According to an ML model of the study of adsorption in HSE06+D4 (starting from r2SCAN's structures), the (0001) surface of MgBe2P2 (P-3m1) has an adsorption energy of O by HSE06+D4 of 0.5 eV.
According to ML-r2SCAN with HSE06 band edges, the sulfur self-interstitial (S<sub>i</sub>) in KS<sub>5</sub>SiTa (P-1, #2) (in the growth that favours it most) (remark: further charges may be stable) has a formation energy with Fermi level in mid gap of 0.7 eV.
At the ML-r2SCAN meta-GGA level, the Sr_P + P_Sr antisite pair in CaP<sub>5</sub>Sr<sub>3</sub> (C2/m, #12) (charge: 0) shows an energy to exchange two nearby atoms of 3.8 eV.
According to ML-r2SCAN+rVV10, RuAl(110)/Ti-terminated Ti<sub>2</sub>GaC(0001) (211 MAX structure) (remark: this method failed a lab check) has a work of separation of 5.1 J/m².
At the ML-r2SCAN+rVV10 level, amorphous Al64Zr23Bi8Ta5 oxide (remark: a learned potential made the glass) shows a formation energy of -3.2 eV/atom.
According to ML-r2SCAN meta-GGA, the (01-1) facet of Cr<sub>2</sub>Li<sub>5</sub>N<sub>5</sub> (P-1, #2) has a surface energy of 0.7 J/m².
According to ML-r2SCAN+rVV10, Br<sub>2</sub>HTb (P6<sub>3</sub>/mmc, #194) has a mean lattice thermal conductivity with one isotope of each element at 300 K by the Boltzmann equation in r2SCAN of 10 W/(m K).
At the ML-r2SCAN meta-GGA level, a-Ta-Mg-O (cation ratio Ta:Mg = 68:32) (remark: a learned potential made the glass) shows a static dielectric constant of 16.
According to ML-r2SCAN+rVV10, Cs<sub>5</sub>Ga<sub>5</sub>Mg<sub>2</sub>Te<sub>12</sub> (P-1, #2) has an estimated band gap of 1.8 eV.
At the ML-HSE06 hybrid DFT level, a-Te-Se-As-Ge (29 at.% Se, 28 at.% As and 11 at.% Ge, balance Te) (remark: a learned potential made the glass) shows an estimated gap without tail states of 1.7 eV.
According to ML-r2SCAN meta-GGA, HgP<sub>14</sub>Pb (Pnma, #62) has a static dielectric constant of 12.
At the ML-r2SCAN+U level, CaMg30NiO32 (P4/mmm) shows a bulk modulus of 168 GPa.
At the ML-HSE06 with spin–orbit coupling level, the AlGaAs (Al content 43.75%)/In<sub>0.0625</sub>Al<sub>0.5625</sub>Ga<sub>0.375</sub>As<sub>0.875</sub>P<sub>0.125</sub> heterojunction grown on GaAs(001) (remark: this method failed a lab check) shows an electron barrier from the first layer into the second of -0.1 eV.
According to ML-r2SCAN+rVV10, a-P-H-W (40 at.% H and 6 at.% W, balance P, 2.025 g/cc) (remark: a learned potential made the glass) has a formation energy of 0.1 eV/atom.
At the ML-r2SCAN+rVV10 level, monolayer arsenene on Ni(100) shows a unrelaxed work of separation of 2.1 J/m².
According to ML-r2SCAN+rVV10, CrB-type NiB(010)/anti-K2NiF4-type Ca<sub>4</sub>P<sub>2</sub>O(001) (remark: this method failed a lab check) has a work of separation of 1.3 J/m².